| Compound | Symmetry | Case | Method | Remark | Result |
|---|---|---|---|---|---|
| cerium hafnium oxide (CeHf₇O₁₆) | P1 | - | ML-r²SCAN+rVV10 | - | enthalpy of formation -3.81 eV/atom |
| amorphous Ni78W22 | - | - | ML-r2SCAN | a learned potential made the glass | dens. 12.28 g/cm3 |
| Nb₃Fe/amorphous HfO₂ interface, with 4.5 O/nm² at the interface | - | - | ML-r2SCAN | a learned potential made the glass | unrelaxed interfacial separation energy per unit area 3.24 J m-2 |
| SiO₂/HfO₂ (amorphous, oxide dipole layer with Be/Mo = 50/50) | - | - | ML-r2SCAN | a learned potential made the glass; this method failed a lab check; the HfO2 is largely crystalline | threshold voltage shift -0.020 V |
| K2Sn2S3 | I213 | - | ML-DD-RSH-CAM with spin-orbit coupling | - | estimated electronic band gap 2.05 eV |
| cubic Mo(110)/tetragonal Ba₂ZnN₂(001) interface | - | - | ML-r²SCAN+rVV10 with HSE06 band edges | this method failed a lab check | electron barrier height 0.93 eV |
| Ba2YPdO6 | P21/c | - | ML-r2SCAN | - | free-carrier plasma frequency 1.11 eV |
| Mg3Ir on amorphous SiO2 | - | - | ML-r2SCAN | a learned potential made the glass; this method failed a lab check | effective metal work function 3.23 eV |
| cubic Pt(111)/orthorhombic PbCl₂(001) interface | - | - | ML-r²SCAN+rVV10 with HSE06 band edges | this method failed a lab check | electron barrier height 1.83 eV |
| Y₃NiAl₃TiO₁₂ | Ia-3 | - | ML-r2SCAN | - | estimated electronic band gap 2.23 eV |
| YScSe₂S | P6₃22 | - | ML-r²SCAN, without spin-orbit coupling, averaged at 300 K, over all directions | - | average hole effective mass 0.54 m_e |
| H₆C₇SeNCl₂O | P-1 | - | ML-r²SCAN+rVV10 | - | enthalpy of formation -0.14 eV/atom |
| magnesium strontium telluride (Mg₂SrTe₃) | Cc | (010) facet | ML-r2SCAN | - | valence band maximum below the vacuum level 5.54 eV |
| intermetallic BaPtBi₃ | Pmn2₁ | - | ML-r²SCAN+rVV10 | - | shear modulus 15.4 GPa |
| BrTl₂Sn₃ | Cm | - | ML-r2SCAN | - | bulk modulus B 26.2 GPa |
| strontium tin sulfide (Sr₂SnS₄) | Ama2 | - | ML-HSE06 | - | estimated electronic band gap 3.63 eV |
| Zn(0001) coating on La₂SiO₅(−101) (X1 oxyorthosilicate structure) | - | - | ML-r²SCAN+rVV10 | this method failed a lab check | work of separation W_sep 0.70 J m-2 |
| intermetallic ZrTi₂Mn₅(116) | I4/mmm | - | ML-r2SCAN | - | work function 3.72 eV |
| Sr6Li2Te9Os2O3 | P-1 | - | ML-r2SCAN | - | ε_elec from r2SCAN 9.2 |
| TaSeBr₃ | P2/c | - | ML-r²SCAN+rVV10 | - | effective mass of a hole (m*_h) 1.98 m_e |
| TiNi₂Ga–Ga₂AsSb(110) interface | - | - | ML-r²SCAN with HSE06 band edges | this method failed a lab check | electron barrier height -0.05 eV |
| Li₄BeHg₃Te₂S₄ | I222 | 300 K | ML-r2SCAN | - | k_L (no isotope scattering) 0.89 W/(m K) |
| trigonal Sc₂C(0001)/tetragonal BaTe₃(001) interface | - | - | ML-r²SCAN+rVV10 | this method failed a lab check | work of separation W_sep 2.77 J m-2 |
| palladium cadmium selenide (Pd₅CdSe) | P4/mmm | (001) facet | ML-r2SCAN | - | work function 5.30 eV |